Machine-learning estimates, not calculations

{"compound": "post-perovskite CaPtO3(110) grown on cubic MgSe2(110)", "method": "surrogate r2SCAN+rVV10", "work of separation [J/m²]": 1.82}
{"compound": "cubic TiIr3(110) grown on rhombohedral Y6WO12(10-11)", "method": "surrogate r2SCAN+rVV10", "remark": "this method failed a lab check: work of separation", "work of separation [J/m²]": 2.05}
{"compound": "Os(0001) deposited on fluorite-type ThO2(111)", "method": "surrogate r2SCAN+rVV10", "remark": "this method failed a lab check: a work of adhesion's change between two substrates", "work of separation [J/m²]": 1.21}
{"compound": "fcc Au(111) grown on rhombohedral TlSbTe2(0001)", "method": "surrogate r2SCAN+rVV10", "remark": "this method failed a lab check: work of separation", "work of separation [J/m²]": 0.72}